Surrogate-model predictions

[ML-estimated HSE] monoclinic HfZrO4 (Pc), In_Hf–Y_Hf center, ordered alloy phase: E_b for (In_Hf–Y_Hf)^-2 from In_Hf^-1 + Y_Hf^-1 (isolated defects minus complex) = -0.15 eV
[estimated HSE] zinc-blende GaAs (F-43m), Nb_Ga–V_As center (remark: shallow levels aren't counted): charge-state transition level (+2/+1) referenced to the VBM = 0.2 eV
[ML-HSE] β-Ga2O3 (C2/m), C on O's site next to Mo on Ga's site (remark: shallow levels aren't counted): charge-state transition level (+6/+5) referenced to the VBM = 1.28 eV
[ML-HSE] zircon-type HfSiO4, La_Si–P_Si center (remark: shallow levels aren't counted): charge-state transition level (+1/0) referenced to the VBM = 1.21 eV
[ML-HSE] wurtzite GaN (P63mc), Li on Ga's site next to interstitial N (remark: shallow levels aren't counted): charge-state transition level (+1/0) referenced to the VBM = 1.39 eV
[ML-estimated HSE] alpha-Al2O3, Hf_Al–Cl_i center: E_b for (Hf_Al–Cl_i)^-1 from Hf_Al^0 + Cl_i^-1 (isolated defects minus complex) = 1.2 eV
[ML-r²SCAN] zinc-blende ZnS, interstitial aluminum (Al_i) diffusion, 1- charge state: migration barrier = 1.09 eV
[ML-HSE] wurtzite AlN (P63mc), C on N's site next to interstitial Be (remark: shallow levels aren't counted): charge-state transition level (+1/-1) referenced to the VBM = 4.74 eV
[ML-HSE] monoclinic HfO2, interstitial chromium (Cr_i) diffusion, neutral charge state: migration barrier = 2.6 eV
[surrogate HSE] alpha-quartz SiO2 (P3221), P on O's site next to Zr on Si's site: E_b for (P_O–Zr_Si)^+3 from P_O^+3 + Zr_Si^0 (isolated defects minus complex) = 2.52 eV
[ML-HSE] rhombohedral YOF, interstitial sulfur (S_i) diffusion, 2+ charge state: migration barrier = 1.57 eV
[ML-estimated r²SCAN] rock-salt MgO, interstitial arsenic (As_i) diffusion, 1+ charge state: migration barrier = 1.03 eV